A neutral O vacancy in Ba2Fe2O5 in P21/c (O-rich) was studied in ML-r2SCAN, where its formation energy equals 3.87 eV. RhAl$_{2}$ in Immm, No. 71 was studied in ML-r2SCAN, where its ΔH$_{f}$ equals -0.81 eV per atom. BiScSn6O16 in C2/m was studied in ML-r2SCAN, where its low-frequency dielectric constant equals 13.4. Within ML-HSE06, the V$_{\mathrm{O}}^{0}$ defect in NaAgO in I4/mmm, No. 139 (O-rich) is found to have a formation energy of 2.80 eV. Within ML-r2SCAN+rVV10 with HSE06 band edges, the cubic TiW(100) [bcc (100)]/scheelite-type HfGeO$_{4}$(001) contact (remark: this method failed a lab check) is found to have an electron injection barrier of 1.46 eV. Ti$_{2}$CrGaRuW$_{15}$ in Amm2, No. 38 was studied in ML-r2SCAN, where its modulus of rigidity equals 134 GPa. melt-quenched amorphous Ge–Sb–Se (23 at.% Ge, 6 at.% Sb and 71 at.% Se) was studied in ML-r2SCAN with HSE06's shift (remark: a learned potential made the glass; this method failed a lab check), where its estimated Tauc optical gap equals 1.70 eV. A single Sr ↔ Fe site swap in Sr$_{2}$FeO$_{3}$ in C2/c, No. 15 (charge: 0) was studied in ML-r2SCAN+U, where its formation energy of a close antisite pair equals 2.94 eV. Within ML-r2SCAN+rVV10, an orthorhombic BaTiO$_{3}$(100)/PuBr3-type DyCl$_{3}$(010) stack, coincidence cell 2 (remark: this method failed a lab check) is found to have a work of separation (WoS) of 0.35 J/m^2. C$_{13}$H$_{16}$FNO in P2$_{1}$, No. 4 was studied in ML-HSE06, where its estimated band gap E$_{g}$ equals 5.00 eV. RbLiHPO$_{3}$ in P-1, No. 2 was studied in ML-HSE06, where its optical dielectric constant equals 2.33. SrMgSn2O6 in P42/nmc was studied in ML-r2SCAN+rVV10, averaged at 300 K, where its average hole effective mass equals 2.44 m0. VPt$_{2}$ on InP(001) was studied in ML-r2SCAN with HSE06 band edges (remark: this method failed a lab check), where its electron injection barrier equals 0.43 eV. The Zr$_{\mathrm{La}}$ defect in BaLa$_{2}$ZnS$_{5}$ in I4/mcm, No. 140 (in the growth that favours it most) was studied in ML-r2SCAN with HSE06 band edges (remark: further charges may be stable), where its defect formation energy with E$_{F}$ halfway between the VBM and CBM equals 0.75 eV. Within ML-r2SCAN+U, DyScV$_{2}$MoClO$_{8}$ in I2$_{1}$2$_{1}$2$_{1}$, No. 24 is found to have a bulk modulus B$_{0}$ of 160 GPa. Within ML-HSE06, N$_{2}$H$_{6}$MnO$_{6}$ in Immm, No. 71 is found to have an estimated band gap E$_{g}$ of 3.71 eV. Within ML-DD-RSH-CAM, the Si$_{\mathrm{Ga}}$ defect in Ra$_{2}$GaTaO$_{6}$ in I4/m, No. 87 (remark: further charges may be stable) is found to have a trap level E$_{t}$ − E$_{v}$ (+/0) of 5.34 eV. Y$_{3}$RuMn$_{2}$Sn$_{3}$ in P-62m, No. 189 was studied in ML-r2SCAN, where its ΔH$_{f}$ equals -0.58 eV per atom. Within ML-r2SCAN+rVV10 with HSE06 band edges, the VSe$_{2}$–1L-BiOI interface (remark: this method failed a lab check) is found to have an electron injection barrier of 0.38 eV. Within an ML model of the study of adsorption in HSE06 (starting from r2SCAN's structures), the (01-11) surface of Li2UN2 in P-3m1 is found to have a HSE06 adsorption energy of O of -1.59 eV. Within ML-r2SCAN, GdEr$_{3}$Co$_{2}$B$_{8}$Rh$_{6}$C$_{4}$ in I4/mmm, No. 139 is found to have a ΔH$_{f}$ of -0.66 eV per atom. Within ML-r2SCAN, RaMg2(AsO4)2 in R-3 (at 300 K) is found to have an isotopically pure lattice thermal conductivity of 3.6 W/m·K. Within ML-r2SCAN, ordered Hf$_{0.25}$Zr$_{0.75}$Cu in P4mm, No. 99 is found to have a modulus of rigidity of 48.4 GPa. CoSbTe in P2$_{1}$/c, No. 14 was studied in ML-r2SCAN, where its ΔH$_{f}$ equals -0.17 eV per atom.